## WCrLa3O6S3 (P6_3/m, No. 176)
ML-r2SCAN results
shear modulus of elasticity: 59 GPa

## MoPdO4 (P2_12_12_1, No. 19)
ML-r²SCAN+U results
shear modulus of elasticity: 16.8 GPa

## C16H30N2O4 (C2, No. 5)
ML-r²SCAN+rVV10 results
shear modulus of elasticity: 5.8 GPa

## BaCa3Mg8Pd9Au3 (I4/mmm)
ML-r2SCAN results
shear modulus of elasticity: 26.8 GPa